crystal & space group & system & theory & result \\
\hline
calcium yttrium gallium oxide (Ca2YGaO5) & No. 46 & at a temperature of 300 K & ML-r²SCAN & median lifetime of heat-carrying phonons 5.2 ps \\
YScHg & P21/m & - & ML-r²SCAN & C33 110 GPa \\